Calculated results with some random noise added

ferroelectric orthorhombic HfO2, N–N defect pair (N(O)–N(O)) by approximate HSE06 -> (+/2-) defect level above the top of the valence band 2.11 eV
ordered Hf0.5Zr0.5O2 in Pc, vacancy–Ta defect pair (V(Zr)–Ta(Hf)), an ordered alloy by approximate HSE06 (remark: Ta_Hf–v_Zr can rearrange into a lower defect) -> (-/3-) defect level above the top of the valence band 1.68 eV